Estimates, from a fitted model

# ML-estimated melting temperature [K]; ML-estimated hardness [GPa]
P2Se3O11, 740 4.49
Ca3Zn22, 1000 4.67
CdNdSi2S6, 1300 3.14
Ba0.83Sr0.17F2, 1500 1.47
Lu2STe2, 1800 2.64
MoSi, 2300 11.2
ZrV0.76O0.24, 1800 6.1
Rb3YCl6, 1000 0.52
GeCl2 (C2/m), 420 0.62
TaRe2, 3100 10.6
GeRe, 1900 7.2
InAgCl4, 570 0.54
ZrAg2, 1500 1.95
AlAgP2Se6, 930 2.29
Ni0.92Cu0.08O, 2000 6.3
SrH, 1100 1.19
YbAg9O6, 1200 2.16